According to ML-r²SCAN with HSE06 band edges, Cs on the Se site in Cs2 Ge2 Se5 in #215 (growth conditions most conducive to defect formation) (remark: further charges may be stable) has a formation energy with Fermi level in mid gap of 1.89 eV.

At the ML-r²SCAN+rVV10 with HSE06 band edges level, O on the Cd site in SrCdO2 (strontium cadmium oxide) in #115 (growth conditions most conducive to defect formation) (remark: further charges may be stable) shows a formation energy with Fermi level in mid gap of 3.14 eV.

At the ML model of the study of a defect (r²SCAN+rVV10, against HSE06's band edges) level, a H interstitial in Ge4 Se3 Te1 in #31 (remark: further charges may be stable) shows a defect's formation energy in mid-gap, under the growth that favours it of 1.46 eV.

According to ML-r²SCAN with HSE06 band edges, a S atom occupying an O lattice site in Cs1 O12 Se2 Ta3 in #164 (growth conditions most conducive to defect formation) (remark: further charges may be stable) has a formation energy with Fermi level in mid gap of 2.52 eV.